Machine-learning estimates, not calculations

Compound; Symmetry; System; Functional; Result
ZnO; P63mc; Nb_i in the +1 charge state, wurtzite; surrogate r2SCAN; long-range migration barrier 1.2 eV
cuprite Cu2O; -; interstitial Ni atoms, q = +2; ML-predicted HSE06; migration energy 0.75 eV
zircon, ZrSiO4; -; interstitially diffusing In, q = +1; ML-predicted r2SCAN; diffusion barrier 0.18 eV
wurtzite GaN; -; mobile interstitial Se carrying total charge +4; ML-r2SCAN; migration energy 1.45 eV
SiC; F-43m; Nb migration by the interstitial mechanism, 3C, charge +4; surrogate r2SCAN; activation energy for migration 2.9 eV
WSe2; P63/mmc; Fe migration by the interstitial mechanism, bulk 2H, charge +3; ML-r2SCAN; activation energy for migration 1.15 eV
MgO; -; Sb interstitial in the +3 charge state, rock-salt; ML-HSE06; migration barrier 2.12 eV
TiN; Fm-3m; vanadium migration by the vacancy mechanism, rock-salt, on N's site, paired with a vacancy of N; ML-predicted r²SCAN; migration barrier 3.81 eV